Source of all values: a machine-learned model estimating the named method's output, not calculations or measurements. Some random noise has been added.

The ML-predicted r2SCAN value of the bulk-to-interface segregation energy for substitutional Ga on the Si site at the Sc5Si3/Si(111) interface (remark: an idealized interface) is about -1.0 eV.
ML-predicted HSE06 predicts the pairing energy for neutral pair from neutral constituents (positive means attraction) for a vacancy of As next to Br on As's site in cubic BAs (F-43m) to be about 1.4 eV.
Density functional theory with ML-predicted r2SCAN puts the best-site segregation energy (interface minus semiconductor interior) for the Pt interstitial at the interface of SiGe(100) with an overlayer of ScGe (remark: an idealized interface) at about -1.50 eV.
With exchange and correlation described by ML-predicted HSE06, the interstitial trapping energy (energy before capture minus energy after, neutral charge states throughout) for the defect in diamond cubic Si (Fd-3m) made by adding Co at an interstitial site to a monovacancy with three Bi substituted in its first shell is about 1.11 eV.
The entry for TiN(001) deposited over 2.1e14 atoms/cm² of S on FeB-type HfSi(111) (remark: not checked against measurements) records the ML-predicted r2SCAN relaxed interfacial work of separation as 0.8 J/m2.
Within ML-predicted HSE06, the binding energy (positive if they attract) (between neutral defects) for interstitial F next to interstitial F in diamond cubic Si (Fd-3m) comes to 1.3 eV.
With the ML-predicted r2SCAN+rVV10 functional, the relaxed separation energy per unit area for the NiAl(110)/rhenium diboride-type ReB2(10-10) stack with 0.56 ML of S between the layers (remark: this method has passed no lab check, and failed one on pairs that react) works out to 0.6 J/m2.
In the ML-predicted r2SCAN description of Sn occupying one Si site at the junction of a-ScTaO4 and SiGe(100) (remark: an idealized interface; a learned potential made the glass), the best-site segregation energy (interface minus semiconductor interior) is -0.15 eV.
Our ML-predicted r2SCAN estimate of the dopant segregation energy (positive if the dopant prefers the semiconductor interior to every interface site) for one F atom in an interstitial position at the buried interface of RhSi-covered SiGe(100) (remark: an idealized interface) is -0.8 eV.
For the relaxed work of separation (impurity left on the energetically preferred surface) for the Ir(001)/lithium metasilicate-type Li2SiO3(100) stack with Zr impurities at 1.4e15 cm⁻² between the layers (remark: not checked against measurements), the ML-predicted r2SCAN value is about 0.7 J/m2.
